Pm-3m RbCaF3(110) on I4mm BaSrTi2O6(100) [perovskite (110)] was studied in ML-r²SCAN+rVV10 (remark: this method failed a lab check), where its work of separation equals 1.91 J/m².

Fm-3m Pd(110) on I41/amd ZrSiO4(100) was studied in ML-r²SCAN+rVV10 (remark: this method failed a lab check), where its work of separation equals 1.17 J/m².

Within ML-r²SCAN+rVV10, I-42m Cu2CdSnS4(103) on I-42m Cu2HgGeS4(103) (remark: this method failed a lab check) is found to have a work of separation of 1.23 J/m².

Within ML-r²SCAN+rVV10, Cmcm ScSi(010) on P21/m Zn3Mo2O9(101), coincidence cell 2 (remark: this method failed a lab check) is found to have a work of separation of 1.72 J/m².

P63/mmc Ti2AlN(10-10) on Fd-3m Ge(110), fit 3 was studied in ML-r²SCAN+rVV10 (remark: this method failed a lab check), where its work of separation equals 1.62 J/m².

Pm-3m NiAl(110) on Fm-3m Cu(110), coincidence cell 3 was studied in ML-r²SCAN+rVV10 (remark: this method failed a lab check), where its work of separation equals 3.18 J/m².

Within ML-r²SCAN+rVV10, Cmcm LaRh(010) on Pnma GeS(001) (remark: this method failed a lab check) is found to have a work of separation of 1.71 J/m².

Within ML-r²SCAN+rVV10, F-43m YNiSb(110) on Fm-3m Rb2PtCl6(110) (remark: this method failed a lab check) is found to have a work of separation of 1.24 J/m².

Within ML-r²SCAN+rVV10, P42/n Zr3Ge(100) on Pa-3 MgSe2(100) (remark: this method failed a lab check) is found to have a work of separation of 3.50 J/m².

R-3m MoB2(10-14) on P4/nmm SrTiN2(001), coincidence cell 2 was studied in ML-r²SCAN+rVV10 (remark: this method failed a lab check), where its work of separation equals 1.24 J/m².

R-3m Sb(0001) on P63/mmc MoTe2(0001) was studied in ML-r²SCAN+rVV10 (remark: this method failed a lab check), where its work of separation equals 0.31 J/m².

P-43m Cu3TaTe4(100) on I4/mmm Ca4P2O(001) was studied in ML-r²SCAN+rVV10 (remark: this method failed a lab check), where its work of separation equals 0.94 J/m².